| Crystal | Space group | Method | Vibrational free energy (200 K) [meV/atom] |
|---|---|---|---|
| monoclinic MgPSe2Te | No. 12 | ML-r2SCAN+rVV10 | 9.2 |
| monoclinic Ca3ScPS3 | No. 10 | ML-r2SCAN+rVV10 | 23.5 |
| triclinic LiGaBr4 | No. 2 | ML-r2SCAN+rVV10 | -10.7 |
| monoclinic NiH2As2O7 | No. 15 | ML-r2SCAN+U | 108.1 |
| hexagonal K2Pb3(CS3)3F2 | No. 194 | ML-r2SCAN+rVV10 | 22.7 |
| CaZnSi2O6 | C2/c | ML-DFT (r2SCAN) | 77.1 |
| rhombohedral ReCl3 | No. 166 | ML-r2SCAN+rVV10 | 17.3 |
| triclinic Ca3Be6Al6SbN13 | No. 2 | ML-DFT (r2SCAN) | 88.4 |
| CaYZr2Sn | P63/mmc | ML-DFT (r2SCAN) | -4.7 |
| rhombohedral Ca3BeMnO6 | No. 167 | ML-r2SCAN+U | 63.9 |
| trigonal Ga7Fe12N5 | No. 143 | ML-DFT (r2SCAN) | 30.4 |
| GdTi2Ni2Sn3Au | P-1 | ML-DFT (r2SCAN) | 1.8 |
| monoclinic KCoGe2O6 | No. 15 | ML-r2SCAN+U | 63.0 |
| tetragonal K2Na4Li3Ga3As6 | No. 99 | ML-r2SCAN+rVV10 | 7.6 |
| Y3In2Al3O12 | Ia-3d | ML-DFT (r2SCAN) | 64.5 |
| orthorhombic Be2SnN2 | No. 64 | ML-DFT (r2SCAN) | 85.8 |